All values below are estimates from a machine-learned model of what the named method would give, not calculations or measurements. Some random noise has been added.

Note that the ML-predicted r2SCAN interface segregation energy for an extra Cl atom between lattice sites at the Ti/Ge(001) interface (remark: an idealized interface) is -4.3 eV.
This section concerns an interface between Al and SiGe(001) containing As occupying one Si site (remark: an idealized interface), whose dopant segregation energy (positive if the dopant prefers the semiconductor interior to every interface site) in ML-predicted r2SCAN is about -0.6 eV.
For one Al atom in an interstitial position at the buried interface of Gd5Si3-covered Si(111) (remark: an idealized interface), the bulk-to-interface transfer energy (dopant energy at the best interface site minus that in the semiconductor) expected from ML-predicted r2SCAN is about -3.0 eV.
The ML-predicted HSE06 result for the total binding energy (fully separated minus clustered, neutral charge states throughout) of a vacant site bordered by three Sb and one In in substitutional positions in silicon is 6.1 eV.
The ML-predicted HSE06 result for the defect-pair binding energy (all species neutral, positive for attraction) of a complex of a vacant S site and interstitial Cl at nearest-neighbour separation in WS2 (P63/mmc) is 4.4 eV.
Based on ML-predicted r2SCAN+rVV10, the relaxed separation energy per unit area for the Co(0001)/CaF2(111) (fluorite structure) interface with an amount of O equivalent to 0.50 ML (remark: this method failed a lab check: a work of adhesion's change between two substrates) is estimated at 0.5 J/m².
The predicted separation energy per unit area (after relaxation, impurity kept on the side that minimizes the energy) for a film of Bi(0001) on ZrO2(101) (tetragonal zirconia structure) with Mg at an areal density of 9.5 nm^-2 at the interface (remark: this method failed a lab check: a work of adhesion's change between two substrates), using ML-predicted r2SCAN+rVV10, is about 0.7 J/m2.
For substitutional Sn on the Si site adjacent to the Ba_Si substitutional defect in silicon, ML-predicted HSE06 gives the defect-pair binding energy (all species neutral, positive for attraction) as about 0.34 eV.
For the minimum segregation energy (interface minus semiconductor interior, at the most favourable site) for substitutional Al on the Ge site at the interface of Au on Ge(001) (remark: an idealized interface), the ML-predicted r2SCAN value is about -0.6 eV.
Applied to the nearest-neighbour pair of interstitial Cr and substitutional Nb on the Ga site in crystalline InGaZnO4, with Ga and Zn ordered in rows, ML-predicted HSE06 gives the pair binding energy (energy of the isolated neutral defects minus that of the neutral pair) as 0.28 eV.
The ML-predicted r2SCAN number for the best-site segregation energy (interface minus semiconductor interior) of P on a host lattice site at the interface that Si(110) forms with Ga (remark: an idealized interface) is about -1.2 eV.
The table lists the ML-predicted r2SCAN relaxed separation energy per unit area for the Pt(001)/wurtzite-type ZnO(10-10) stack with F at 2.4 atoms per nm² between the layers (remark: not checked against measurements) as 0.9 J/m2.
The ML-predicted HSE06 number for the binding energy (separated minus paired, all defects neutral) of substitutional Nb on the Ga site and an extra Pd atom between lattice sites on neighbouring sites in Ga2O3 (C2/m) is about 1.02 eV.
This section concerns a single Pd interstitial trapped by a dopant-vacancy complex of composition Mg4V in Ge (remark: all defects neutral), whose incremental interstitial binding energy in ML-predicted HSE06 is 2.8 eV.
